ML estimates for possibly hypothetical materials (not simulated directly)

With ML-r²SCAN+rVV10, we obtain for amorphous In$_{0.54}$Hf$_{0.32}$Sn$_{0.14}$O$_{1.73}$ (remark: a learned potential made the glass) a density of 7.68 g/cm³.
With ML-DFT-r2SCAN, we obtain for triclinic SmB2O3F3 in No. 1 a bulk modulus of 56 GPa.
Calculations on tetragonal SrPt$_2$GeSi in #129 with ML-DFT-r2SCAN yield a predicted band gap of 0.00 eV.
Calculations on amorphous Zr54Si46 oxide with ML-r²SCAN+rVV10 (remark: a learned potential made the glass) yield a density of 3.93 g/cm³.
Calculations on Ba6Sr2Y6ScGaS20 in Pc with ML-r²SCAN and HSE06 yield a static permittivity of 15.9.
Calculations on tetragonal Mn$_4$OF$_6$ in #137 with ML-DFT-HSE06 yield an electronic permittivity of 2.64.
Calculations on a ZrC (100) contact to ML PdS$_2$ with ML-r²SCAN+rVV10 yield a unrelaxed work of separation of 0.81 J/m².
Calculations on a boron-for-carbon substitution ($\mathrm{B_{C}}$) in hexagonal SiC in #186 (Δμ at the growth limit of lowest defect ΔH$_f$) with ML-r²SCAN with HSE06 band edges (remark: further charges may be stable) yield a formation energy with Fermi level in mid gap of 1.44 eV.
With ML-GW (G0W0 from HSE06), we obtain for tetragonal In$_2$BiN in #122 a predicted band gap of 0.00 eV.
With ML-DFT-r2SCAN, we obtain for KAgPaTe3 in Cmcm an electronic permittivity of 7.21.
With ML-DFT-HSE06, we obtain for K2Ac2USe6 in C2/m a predicted band gap of 2.63 eV.
With an ML model of a dielectric-dependent hybrid+SOC, we obtain for the LaAl$_x$Sc$_{1-x}$O$_3$ (x = 0.75)–LaAl$_x$In$_{1-x}$O$_3$ (x = 0.5) heterointerface, (001) orientation, at the in-plane lattice constant of SrTiO$_3$ (remark: this method failed a lab check) a hole barrier from the first layer into the second of 0.12 eV.
With ML-r²SCAN+rVV10, we obtain for the (11-1) surface of triclinic Ge$_{10}$H$_{17}$ in #2 an ionization potential of 5.54 eV.
Calculations on C6H4BF3Br2Se in P-1 with ML-r²SCAN+rVV10 yield a bulk modulus of 11.7 GPa.
With ML-DFT-r2SCAN, we obtain for tetragonal Tl$_6$WO$_6$ in #140 a hole mass of 1.17 m_e.
With ML-r²SCAN+rVV10, we obtain for monoclinic Ga$_3$P$_4$ in #8 an energy of formation of -0.32 eV per atom.